{"formula": "AlAuTeO6", "sg": "C2/c", "xc": "ML-r2SCAN", "mh [m₀]": 2.5}
{"formula": "Zn5Al2S8", "sg": "I-4m2", "xc": "ML-r²SCAN+rVV10", "mh [m₀]": 1.2}
{"formula": "TaTcO4", "sg": "Pm", "xc": "ML-r²SCAN+rVV10", "mh [m₀]": 1.9}
{"formula": "C4H10AuO2AsSe2", "sg": "Iba2", "xc": "ML-r²SCAN+rVV10", "mh [m₀]": 1.1}
{"formula": "MgRh2ZrO6", "sg": "R3", "xc": "ML-r2SCAN", "mh [m₀]": 5}
{"formula": "Ba20Ga5Tc7O44", "sg": "Pm", "xc": "ML-r2SCAN", "mh [m₀]": 12}
{"formula": "C10H8Br2CdI2N2", "sg": "P2_1/c", "xc": "ML-r²SCAN+rVV10", "mh [m₀]": 3.1}
{"formula": "CsKTl2Cd2Cl6F6", "sg": "P312", "xc": "ML-r²SCAN+rVV10", "mh [m₀]": 7}